Estimates for ideal, clean interfaces

With estimated r2SCAN+rVV10, we obtain for the Hf5Ge3 (10-11)/Mo2GaC (0001) interface an ideal work of separation (W_sep) of 4.17 J/m2.
Calculations on the TiGa3 (001)/cubic CdS (110) interface with estimated r2SCAN+rVV10 (remark: this method failed a lab check: work of separation) yield an ideal work of separation (W_sep) of 1.41 J/m2.